formula; symmetry; case; functional; ionization energy [eV]
monoclinic CrO3; P21/c; (001) surface; ML-r2SCAN+U+rVV10; 8.8
monoclinic BaSrBiSbO6; Pc; (010) surface; ML-DFT (r2SCAN); 5.5
triclinic KRu(PO4)2; P-1; (101) surface; ML-DFT (r2SCAN); 6.9
orthorhombic BaAu2P4; Fddd; (100) surface; ML-DFT (r2SCAN); 4.1
orthorhombic RbLi3Sc2O5; Cmcm; (130) surface; ML-DFT (r2SCAN); 4.2
TiNb2ON4; Cmcm; (021) surface; ML-DFT (r2SCAN); 6.1
tetragonal ordered GaSb0.8P0.2; I-4; (120) surface; ML-DFT (r2SCAN); 4.8
cubic KBaCeTaO6; F-43m; (111) surface; ML-DFT (r2SCAN); 4.5
tetragonal KTaP2; I-42d; (100) surface; ML-DFT (r2SCAN); 4.1
orthorhombic TiPo2O6; Pbcn; (311) surface; ML-DFT (r2SCAN); 6.4
orthorhombic BaCeW2N6; Amm2; (013) surface; ML-DFT (r2SCAN); 4.5
BaRu2O6; P-31m; (0001) surface; ML-DFT (r2SCAN); 3.0
In3AsS3; Pmn21; (110) surface; ML-r2SCAN+rVV10; 6.1
rhombohedral In2Ta4O11; R-3c; (10-11) surface; ML-DFT (r2SCAN); 5.5
GeO2; C2/m; (110) surface; ML-r2SCAN+rVV10; 8.3
monoclinic CH4Cu2F5·CH3; Cc; (010) surface; ML-r2SCAN+rVV10; 6.2